TiVSi2Ru3Rh in C2 was studied in ML-r²SCAN, where its bulk elastic modulus equals 254 GPa.